Estimates, from a fitted model

Columns: ML-estimated C_13 [GPa]; ML-estimated formation enthalpy [eV/atom]
GaP0.99O0.01: 62, -0.52
Co3Sb: 90, -0.04
NaFe2F5 (P4_2/nbc, #133): 60, -2.62
NaDyTe2: 18.7, -1.49
NbGa2: 69, -0.32
Co3O: 129, -0.46
F2 (P6_3/mmc, #194): 2.27, -0.22
Sr3Lu2I3F9: 25.0, -3.63
Sc0.9Lu0.1MnO3: 114, -2.98
Co0.6Rh0.4: 140, 0.00
P0.75B0.25: 33.6, -0.26
B2Mo5As: 204, -0.34
Na2TmAsS2O9: 30.8, -2.11
Ru0.4Os0.6: 202, -0.03
Sr2Sc6Zn2CrO16: 91, -3.22
EuS2: 24.8, -1.84
YNi2B2Te: 84, -0.63
K4Sr3H6Pd2O10: 26.7, -1.74
BaMgZnN2: 57, -0.65
HoIn2Ge2H3O10: 81, -2.03
AlTl4SnAsS8: 15.4, -0.54
Zn2GeMoO7: 61, -1.88
K3Na3GaPSe7: 13.7, -1.08
VGe2: 58, -0.17